Rough figures, taken from calculations and perturbed at random

Q: What does approximate r2SCAN give for La in interstitial configuration with charge +3 in α-Al2O3 (remark: r2SCAN's barrier changed by -0.49 eV from the smaller supercell to the larger, so it may not be converged in the cell's size; In r2SCAN a form with the displaced host atom further from the guest, or the host further rearranged, lies up to 0.6 eV below the lowest compact form)?
A: The migration barrier (in all three dimensions) is 4.47 eV.

Task: estimate the approximate HSE06 result for the interstitial H atom [+1] in YF3 (orthorhombic).
Answer: hopping barrier for long-range diffusion (within the (0 1 0) plane) 0.33 eV